Estimates from a network trained on simulations for known or invented materials

## Ba2PtSn2 in R-3m
ML-DFT-r2SCAN results
bulk modulus under hydrostatic loading: 34 GPa

## MoC(10-10) [P-6m2] on top of ZnSnSb2(110) [I-42d]
ML-r²SCAN+rVV10 with HSE06 band edges results
remark: this method failed a lab check
hole Schottky barrier: 0.26 eV

## LaRh8P2 in C2/m
ML-DFT-r2SCAN results
reflectance at 450 nm: 58.6 %

## Ca4CoNpO8 in Cmmm, at 300 K
ML-r²SCAN+U results
90% thermal conductivity accumulation frequency: 330 cm^-1

## Hg2H20C3N16O5 in I4
ML-DFT-r2SCAN results
r2SCAN gap without SOC: 3.53 eV

## SrMnF4 in I4/mcm
ML-r²SCAN+U shifted to the HSE06 gap results
maximum theoretical PV efficiency for a 0.5-micrometer-thick absorber (direct absorption only): 0.0 %

## Mn3FeB2 in Fmm2
ML-DFT-r2SCAN results
density of states at the Fermi level with spin-orbit coupling: 0.467 per eV per atom

## Mg2GaTaN4 in Pmn2_1, O-on-N substitution (O_N), in the growth that favours it most
ML-r²SCAN with HSE06 band edges results
remark: further charges may be stable
formation energy at the VBM for charge state -1: 5.92 eV

## half-Heusler ZrIrSb
ML-DFT-r2SCAN results
stiffness coefficient c11: 261 GPa

## InSnHg3O4 in I-4
ML-r²SCAN+rVV10 results
ρ_calc: 9.2 g/cc

## YMn2GaO6 in P1
ML-r²SCAN+U results
paramagnetic Curie temperature θ_p: 114 K

## BiMgO(AsO4) in P-1
ML-DFT-r2SCAN results
vibrational Helmholtz energy A_vib at 50 K: 69.8 meV/atom

## K5Na5Be4Si4O17 in P2_1/m
ML-DFT-r2SCAN results
κ_L,min: 1.55 W/mK

## K2ZnGeS4 in I-42m
ML-DD-r²SCANH with spin-orbit coupling results
DD-r2SCANH minimum direct gap minus fundamental gap: 0.132 eV

## RbLi2VSe4 in I-42m
ML-r²SCAN+rVV10 shifted to the HSE06 gap results
index of refraction at 589 nm: 2.91

## U4Mn4Ga3F21 in I4/mmm
ML-r²SCAN+U results
estimated direct band gap: 1.52 eV